gallium(010)/Ti-ended Ti₂GaC(0001) interface | ML-r²SCAN+rVV10 (remark: this method failed a lab check) | work of separation (WoS) 3.73 J/m²
titanium (Ti) (P6₃/mmc, no. 194), single manganese impurity atom | ML-r2SCAN meta-GGA | solution energy relative to the elemental solute 0.12 eV
Cs-Pb-Bi compound CsPbBi (Cm, no. 8), substitutional Sn on the Bi site (Sn_Bi), at the allowed chemical potentials that minimize its formation energy | ML-r²SCAN with HSE06 band edges (remark: further charges may be stable) | formation energy (E_F = E_g/2) 0.34 eV
amorphous S₀.₈₂Te₀.₁₄Ge₀.₀₄ | ML-r²SCAN+rVV10 (remark: a learned potential made the glass) | formation energy 0.08 eV atom⁻¹